This document contains no calculations or measurements, only machine-learned estimates of what each named method would give. Some random noise has been added.

Estimated trap binding energy (last interstitial only, all species neutral, positive if trapped) for a single Cu interstitial bound to a dopant-vacancy complex of composition Ge2V in Si (ML-estimated HSE06): 3.7 eV.
According to ML-estimated HSE06, the pair binding energy for a single Te atom replacing F and one Ga atom in place of a host Ca atom on neighbouring sites in CaF2 (Fm-3m) (remark: all defects neutral) equals 6.2 eV.
The entry for a pair of adjacent defects in monolayer MoSe2 comprising a single Sn atom replacing Mo and an adsorbed Pt atom (remark: all defects neutral) records the ML-estimated HSE06 pairwise binding energy as 2.7 eV.
The entry for the 1NN complex of substitutional S on the O site with substitutional S on the O site in TiO2 (P42/mnm) records the ML-estimated HSE06 binding energy (energy released when two neutral defects form a neutral pair) as about 1.0 eV.
The ML-estimated HSE06 data give the overall binding energy for a cluster of one C and two Se substituted next to a vacancy in germanium (remark: all defects neutral) as 4.7 eV.
Note on the nearest-neighbour pair of the Fe adatom and an adsorbed B atom in monolayer MoTe2: neutral binding energy (referenced to the two isolated neutral defects, positive if pairing is favoured) with ML-estimated HSE06 is -0.1 eV.
Property: relaxed work of separation (impurity left on the energetically preferred surface); system: an interface holding Mn at 1/3 monolayer coverage between Au(001) and V-ended aluminium diboride-type VB2(0001) (remark: this method has passed no lab check, and failed one on pairs that react); ML-estimated r2SCAN+rVV10 value: 4.15 J/m2.
In ML-estimated HSE06, the trapping energy (energy released when the neutral cluster binds one more neutral interstitial) associated with a dopant-vacancy complex of composition Mg3V in silicon after capturing Co at an interstitial site is 2.4 eV.
Using ML-estimated HSE06, we find that the neutral-state binding energy for the defect formed when an empty Zn lattice site captures an interstitial F atom in zinc-blende ZnSe is 1.0 eV.
The ML-estimated r2SCAN film-substrate work of separation (including relaxation, with the impurity remaining on the surface where it is more stable) for Cu(001) deposited over 4.2 atoms/nm² of F on corundum-type Al2O3(11-20) (remark: not checked against measurements) is about 1.7 J/m².
Density functional theory with ML-estimated HSE06 puts the neutral binding energy (referenced to the two isolated neutral defects, positive if pairing is favoured) for the nearest-neighbour pair of the Sb-on-O substitution and Br at a site normally held by O in SiO2 at about 3.47 eV.
The relaxed film-substrate work of separation for the Cu3Au(111)-on-CrB-type VB(101) interface carrying 8.9e14 B atoms per square centimetre (remark: this method has passed no lab check, and failed one on pairs that react), according to ML-estimated r2SCAN+rVV10, is 3.1 J/m2.
